Surrogate-model predictions

- monoclinic HfO2 (P21/c, no. 14), vacancy–nitrogen complex (V_Hf–N_i): surrogate HSE06 E_bind (energy cost of separating the pair) for V_Hf^4- + N_i^3- -> (V_Hf–N_i)^7- -1.14 eV
- beta-Ga2O3, tin–gallium complex (Sn_Ga–Ga_i): ML-HSE06 (remark: shallow levels aren't counted) (0/2+) thermodynamic transition level above the valence band edge 4.18 eV
- alpha-Al2O3 (R-3c), Fe on Al's site next to La on Al's site: ML-predicted HSE06 E_bind (energy cost of separating the pair) for Fe_Al^1+ + La_Al^1+ -> (Fe_Al–La_Al)^2+ 0.39 eV